1. a-Mg-Zr-O (cation ratio Mg:Zr = 53:47): ML-r2SCAN with HSE06's shift (remark: a learned potential made the glass; this method failed a lab check) estimated Tauc gap 5.3 eV
2. amorphous indium-germanium-sulfur (50 at.% In, 31 at.% Ge and 19 at.% S): ML-r2SCAN+rVV10 (remark: a learned potential made the glass) Young's modulus 51 GPa